A fitted model's guesses for possibly hypothetical materials (not calculations).

Compound  Method  Remark  Electron barrier from the first layer into the second [eV]
GaP0.5625As0.4375/InAs, strained to InAs (001)  ML-HSE06 + spin-orbit coupling  this method failed a lab check  -0.39
Cd0.5625Zn0.4375Se/Hg0.375Zn0.625S0.3125Te0.6875, strained to GaAs (001)  ML-HSE06 + spin-orbit coupling  this method failed a lab check  0.08
GaP0.9375As0.0625/Ga0.9375In0.0625As, strained to InP (110)  ML-HSE06 + spin-orbit coupling  this method failed a lab check  -0.23
Ge0.9375Si0.0625/Ge0.0625Si0.9375, strained to Si0.78125Ge0.21875 (001)  ML-HSE06 + spin-orbit coupling  this method failed a lab check  -0.44
Sn0.0625Si0.9375/Ge0.28125Si0.71875, strained to Si0.75Ge0.25 (110)  ML-HSE06 + spin-orbit coupling  this method failed a lab check  0.12
In0.3125Al0.375Ga0.3125Sb/In0.75Al0.25As0.75Sb0.25, strained to GaSb (001)  ML-HSE06 + spin-orbit coupling  this method failed a lab check  -0.83
In0.375Ga0.625As0.8125Sb0.1875/Al0.9375In0.0625As, strained to GaSb (001)  ML-HSE06 + spin-orbit coupling  this method failed a lab check  0.71
In0.625Ga0.375As0.9375P0.0625/In0.875Al0.125P on InP(110)  ML-HSE06 + spin-orbit coupling  this method failed a lab check  0.43